Surrogate-model predictions

## Ge (Fd-3m), K atom at an interstitial site with charge +1, diamond-cubic
ML-HSE06 results
migration energy: 1.36 eV

## silicon, complex of Se at a Si site and a Mn atom at an interstitial site
estimated HSE06 results
remark: shallow levels aren't counted
thermodynamic charge transition level (+2/+1) from the valence band: 0.18 eV